These calculated values have been blurred a little, so none is exact

approximate HSE run on α-quartz SiO2 in P3221, No. 154, Ge_Si-P_Si complex finished: association energy (Ge_Si× + P_Si• ⇌ (Ge_Si–P_Si)•, energy released on pairing) = 0.43 eV
approximate HSE run on alpha-quartz GeO2 in P3121, Si on Ge's site next to a vacancy of O (remark: Si_Ge–v_O(+2) may not be converged) finished: association energy (Fermi level at the host's own trapped hole's level, energy released on pairing) = -0.23 eV
approximate HSE run on zinc-blende Si0.5Ge0.5, Sb_Si-Vac_Ge complex, an ordered alloy (remark: Sb_Si–v_Ge(-1) can rearrange into a lower defect; Sb_Si–v_Ge can rearrange into a lower defect; v_Ge(-2) can rearrange into a lower defect) finished: association energy (Sb_Si• + Vac_Ge′′ ⇌ (Sb_Si–Vac_Ge)′, energy released on pairing) = 1.8 eV
approximate HSE run on GaP, N_P-Vac_P complex (remark: N_P–v_P can rearrange into a lower defect; v_P can rearrange into a lower defect) finished: association energy (N_P× + Vac_P′ ⇌ (N_P–Vac_P)′, energy released on pairing) = 0.38 eV
approximate HSE run on 4H-SiC in P63mc, P on C's site next to interstitial N (remark: N_i can rearrange into a lower defect) finished: association energy (P_C• + N_i• ⇌ (P_C–N_i)••, energy released on pairing) = -0.46 eV
approximate HSE run on rhombohedral AlLaO3 in R-3c, No. 167, Hf_Al-Vac_Al complex (remark: the host may rearrange around Hf_Al–v_Al(+2); the host may rearrange around v_Al(+2); a lower state of v_Al(+2) may be missing) finished: association energy (EF at the VBM, energy released on pairing) = -0.62 eV
approximate HSE run on Si, Al_Si-Au_Si complex finished: association energy (Al_Si′ + Au_Si• + h⁺ ⇌ (Al_Si–Au_Si)•, energy released on pairing) = 1.24 eV
approximate HSE run on Ge, Bi_Ge-S_Ge complex finished: association energy (EF at the CBM, energy released on pairing) = 1.32 eV